Zr4Ir3 (space group P-1, triclinic) | ML-r²SCAN | maximum plasma energy ħω_p 3.2 eV
Sr4Mg5ScAl5Ga (space group Pmm2, orthorhombic) | ML-r²SCAN | maximum plasma energy ħω_p 3.4 eV
Nb3Mo2Ta (space group Cmmm, orthorhombic) | ML-r²SCAN | maximum plasma energy ħω_p 7.8 eV
Y3Si2Ag5Pt5 (space group Cmmm, orthorhombic) | ML-r²SCAN | maximum plasma energy ħω_p 4.5 eV
ThRh2Ga2 (space group I4/mmm, tetragonal) | ML-r²SCAN | maximum plasma energy ħω_p 6.1 eV
Sr30As9Se7S14 (space group Amm2) | ML-r²SCAN | maximum plasma energy ħω_p 1.3 eV
Ca2Cr6Ge12Ir3 (space group P21/m, monoclinic) | ML-r²SCAN | maximum plasma energy ħω_p 2.2 eV
Sr3LaTi8 (space group R3m, rhombohedral) | ML-r²SCAN | maximum plasma energy ħω_p 2.0 eV
HfSnPdRu6 (space group P4/mmm, tetragonal) | ML-r²SCAN | maximum plasma energy ħω_p 4.9 eV
LaCoIn (space group P-62m, hexagonal) | ML-r²SCAN | maximum plasma energy ħω_p 2.4 eV
YRuCo2Au4 (space group R-3m, rhombohedral) | ML-r²SCAN | maximum plasma energy ħω_p 3.9 eV
TaFeIn (space group Pnma) | ML-r²SCAN | maximum plasma energy ħω_p 2.7 eV
Mg3Pd4Al4 (space group Immm) | ML-r²SCAN | maximum plasma energy ħω_p 5.7 eV
Fe2Ni9Zn (space group P4/mmm) | ML-r²SCAN | maximum plasma energy ħω_p 5.7 eV
Ge3ZrNb8 (space group P3m1, trigonal) | ML-r²SCAN | maximum plasma energy ħω_p 2.8 eV
La8Te2CS3N (space group P1, triclinic) | ML-r²SCAN+rVV10 | maximum plasma energy ħω_p 2.3 eV
Sm2Ge5PdAu2 (space group R-3m, rhombohedral) | ML-r²SCAN | maximum plasma energy ħω_p 4.3 eV
Ca3ScAl5Zn6Pt2 (space group P63/mmc, hexagonal) | ML-r²SCAN | maximum plasma energy ħω_p 4.2 eV
Zr2ClF6 (space group Immm, orthorhombic) | ML-r²SCAN+U | maximum plasma energy ħω_p 3.0 eV
PdAsS (space group Pca21) | ML-r²SCAN | maximum plasma energy ħω_p 3.5 eV
Y2Pd4VCu (space group P-42c) | ML-r²SCAN | maximum plasma energy ħω_p 2.9 eV
Ge3Ag (space group Cmcm, orthorhombic) | ML-r²SCAN | maximum plasma energy ħω_p 5.9 eV
HfV2Co (space group P3m1, trigonal) | ML-r²SCAN | maximum plasma energy ħω_p 2.9 eV
Ta6Ba5Rh (space group Immm, orthorhombic) | ML-r²SCAN | maximum plasma energy ħω_p 2.6 eV
Bi3CSbO (space group P-3m1, trigonal) | ML-r²SCAN | maximum plasma energy ħω_p 1.9 eV
Ta5Mo2 (space group C2/m, monoclinic) | ML-r²SCAN | maximum plasma energy ħω_p 6.5 eV
Ca2Mg5Pd3 (space group Cmc21, orthorhombic) | ML-r²SCAN | maximum plasma energy ħω_p 4.6 eV
La3Si2O (space group C2/c, monoclinic) | ML-r²SCAN | maximum plasma energy ħω_p 2.0 eV
U4Ga7Co24P7 (space group P-6, hexagonal) | ML-r²SCAN | maximum plasma energy ħω_p 1.7 eV
Cu2Ti7 (space group I4/mmm, tetragonal) | ML-r²SCAN | maximum plasma energy ħω_p 2.7 eV
Mn6RuIr (space group P4/mmm, tetragonal) | ML-r²SCAN | maximum plasma energy ħω_p 4.1 eV
Pt2As2Se5 (space group C2/m, monoclinic) | ML-r²SCAN+rVV10 | maximum plasma energy ħω_p 2.0 eV